Estimated by a model fitted to DFT

Calculations on C at an interstitial site next to a single B atom replacing Ga in wurtzite GaN with ML-predicted HSE06 (remark: shallow levels aren't counted) yield a ε(0/-1) referenced to the valence band edge of 3.11 eV.